Machine-learning estimates, not calculations

We ran estimated r²SCAN+rVV10 on an I4/mmm HfH2(101)/Fm-3m Co(100) junction and found that its work of separation per unit area is 3.5 J/m². We ran estimated r²SCAN+rVV10 on Fe(110) on Ta-ended Ta2B(001) (CuAl2 structure) (remark: this method has passed no lab check, and failed one on pairs that react) and found that its interface separation energy is 5.2 J/m². When a Fm-3m PaAs(100)/I4/mcm Pt3Ge(112) junction is calculated with estimated r²SCAN+rVV10, the work of separation per unit area is 3.1 J/m². When a P21/c Pd7Se2(001)/P42/mnm MoO2(001) junction is calculated with estimated r²SCAN+rVV10, the work of separation per unit area is 1.5 J/m². We ran estimated r²SCAN+rVV10 on P-6m2 NbN(10-12) on P-3m1 MgI2(0001) (remark: this method failed a lab check: work of separation) and found that its work of separation per unit area is 0.5 J/m². When a Pm-3m NiAl(110)/I41md TaP(001) junction is calculated with estimated r²SCAN+rVV10, the work of separation per unit area is 4.2 J/m². We ran estimated r²SCAN+rVV10 on a R-3m LiPb(11-20)/Fm-3m Co2MnSi(111) junction and found that its work of separation per unit area is 2.4 J/m². When an I4/m Hf5Te4(110)/I4/mcm Ir3Si(001) junction is calculated with estimated r²SCAN+rVV10, the work of separation per unit area is 2.9 J/m². We ran estimated r²SCAN+rVV10 on a Ccce AuSn4(001)/R-3m MgAl2Se4(0001) junction (remark: this method failed a lab check: work of separation) and found that its work of separation per unit area is 0.3 J/m². When a Fd-3m Pd13Te3(100)/Cmcm BaPd(010) junction is calculated with estimated r²SCAN+rVV10, the work of separation per unit area is 2.1 J/m². We ran estimated r²SCAN+rVV10 on Au(001) on Mo5Si3(101) (W5Si3 structure) (remark: this method has passed no lab check, and failed one on pairs that react) and found that its interface separation energy is 2.9 J/m². We ran estimated r²SCAN+rVV10 on a P-421m AgYTe2(001)/F-43m BN(100) junction and found that its work of separation per unit area is 0.8 J/m². We ran estimated r²SCAN+rVV10 on a C2/m AlNbO4(001)/Pmc21 AlInN2(100) [wurtzite (11-20)] junction and found that its work of separation per unit area is 1.1 J/m². When a Pm-3m ThRh3(100)/I4/mmm Ba3In2O6(001) junction is calculated with estimated r²SCAN+rVV10 (remark: this method failed a lab check: work of separation), the work of separation per unit area is 2 J/m². When a Pm-3m ErMg(100)/P-31m Ta2N(0001) junction is calculated with estimated r²SCAN+rVV10, the work of separation per unit area is 3.8 J/m². We ran estimated r²SCAN+rVV10 on a Cmcm BaPd(010)/Immm CsS(011) junction (remark: this method failed a lab check: work of separation) and found that its work of separation per unit area is 0.4 J/m². When a Fm-3m Al(111)/Cmcm SnSe(010) junction is calculated with estimated r²SCAN+rVV10 (remark: this method failed a lab check: work of separation), the work of separation per unit area is 0.7 J/m². We ran estimated r²SCAN+rVV10 on a Fd-3m LaRh2(111)/Fm-3m K2Se(111) junction (remark: this method failed a lab check: work of separation) and found that its work of separation per unit area is 1 J/m². We ran estimated r²SCAN+rVV10 on a 4H SiC(11-20)/Pnma YScO3(110) junction and found that its work of separation per unit area is 2.9 J/m². We ran estimated r²SCAN+rVV10 on a Cmcm AgCuS(010)/P4/nmm BaHfN2(001) junction and found that its work of separation per unit area is 0.7 J/m². When Fd-3m LiGa(110) on Ia-3d Y3Al5O12(110) is calculated with estimated r²SCAN+rVV10 (remark: this method failed a lab check: work of separation), the work of separation per unit area is 1.9 J/m². We ran estimated r²SCAN+rVV10 on a Pm-3m NbIr3(110)/I4/mmm TiGa3(112) junction and found that its work of separation per unit area is 4.5 J/m². We ran estimated r²SCAN+rVV10 on a P63/mmc AlTi4N3(0001)/Fm-3m Au(111) junction and found that its work of separation per unit area is 4.6 J/m². When a P63/mmc Sr(10-10)/P63/mmc BaAgSb(0001) junction is calculated with estimated r²SCAN+rVV10 (remark: this method failed a lab check: work of separation), the work of separation per unit area is 0.8 J/m².